formula & space group & case & method & remark & result \\
\hline
Zr8PaSiB2Br13 & P4mm & - & ML-r²SCAN+rVV10 & - & Drude plasma energy ħΩ_p 1.13 eV \\
Sm2CdPdO6 & P21/c & - & ML-DFT-r2SCAN & - & m_e* 2.09 m_0 \\
Na2Cu2MgZnTe4 & P2_1/m & interstitial carbon (C_i) & an ML model of the study of a defect (r²SCAN, against HSE06's band edges) & further charges may be stable & defect formation energy E_f (E_F at midgap, most favorable chemical potentials) 4.21 eV \\
Ba2CdWO6 & C2/m & W_i diffusion, ion charge: 2, path: the easiest & ML-r²SCAN on a learned potential's paths & - & E_mig 1.66 eV \\